These calculated values have been blurred a little, so none is exact.

For the metastable (2−/−) charge transition level above the VBM of P on Si's site next to a vacancy of Si in ZrSiO4 (I41/amd) (remark: P_Si–v_Si can rearrange into a lower defect), approximate r2SCAN yields about 1.83 eV.
Entry for a pair made of a vacancy on the Ge sublattice and substitutional Si on the Ge site (VGe–SiGe) in alpha-quartz GeO2 (remark: Si_Ge–v_Ge(-4) may not be converged; Si_Ge–v_Ge can rearrange into a lower defect): approximate r2SCAN metastable (4−/3−) charge transition level above the VBM = 2.6 eV.
[approximate r2SCAN] The metastable (0/+) charge transition level above the VBM for a pair made of substitutional La on the Zr site and substitutional La on the Zr site (LaZr–LaZr) in baddeleyite (ZrO2) (remark: the host may rearrange around La_Zr–La_Zr(0)) is -0.6 eV.
If you need the metastable (+/2+) charge transition level above the VBM for a pair made of substitutional Ga on the Sn site and substitutional Ga on the Sn site (GaSn–GaSn) in alpha-SnO (P4/nmm, no. 129), approximate HSE06 gives about 0.2 eV.
System: Sn on In's site next to a vacancy of In in bixbyite In2O3 (Ia-3); functional: approximate r2SCAN; metastable (2−/−) charge transition level above the VBM: about 0.9 eV.
Here the metastable (+/2+) charge transition level above the VBM for a pair made of substitutional Si on the Sc site and substitutional F on the O site (SiSc–FO) in cubic Sc2O3 (Ia-3, no. 206) is given by approximate r2SCAN as 4.0 eV.
System: a pair made of substitutional Sr on the Hf site and substitutional Sc on the Hf site (SrHf–ScHf) in HfZrO4 (Pc, no. 7, chemically ordered alloy); functional: approximate HSE06; metastable (3−/2−) charge transition level above the VBM: about 0.8 eV.
At the approximate HSE06 level, the metastable (4+/5+) charge transition level above the VBM for a pair made of a vacancy on the O sublattice and substitutional C on the O site (VO–CO) in polar orthorhombic HfO2 (Pca2_1, no. 29) (remark: C_O–v_O(+4) may not be converged) is about 2.26 eV.
For a pair made of substitutional Si on the Al site and substitutional Hf on the Al site (SiAl–HfAl) in theta-Al2O3, the approximate r2SCAN metastable (+/2+) charge transition level above the VBM is about 4.6 eV.
Next is a pair made of substitutional Ta on the Hf site and substitutional C on the O site (TaHf–CO) in o-HfO2 (Pca2_1, no. 29) (remark: some electrons of C_O–Ta_Hf(-5) may be the host's own; C_O–Ta_Hf(-5) may not be converged), where approximate PBE0 puts the metastable (5−/4−) charge transition level above the VBM at about 6.0 eV.
In the case of a pair made of substitutional Sn on the Zn site and substitutional Si on the Zn site (SnZn–SiZn) in zincite (ZnO), the metastable (2+/3+) charge transition level above the VBM from approximate r2SCAN is 0.33 eV.
The approximate r2SCAN metastable (2−/−) charge transition level above the VBM for a pair made of substitutional La on the Hf site and substitutional Ba on the Hf site (LaHf–BaHf) in m-HfO2 (remark: the host may rearrange around Ba_Hf–La_Hf(-1)) is 0.95 eV.
Here the metastable (4−/3−) charge transition level above the VBM for a pair made of substitutional Ge on the Zr site and substitutional Ca on the Zr site (GeZr–CaZr) in monoclinic ZrO2 (P2_1/c, no. 14) is given by approximate r2SCAN as about 2.7 eV.
Evaluating the metastable (2−/−) charge transition level above the VBM for a pair made of interstitial H and substitutional Mg on the B site (H_i–Mg_B) in hexagonal BN with approximate HSE06 gives 5.05 eV.
For the metastable (+/2+) charge transition level above the VBM for C on O's site next to F on O's site in α-quartz SiO2 (P3221) (remark: C_O–F_O(+1) has rearranged away from the named sites), the approximate r2SCAN value is -0.55 eV.
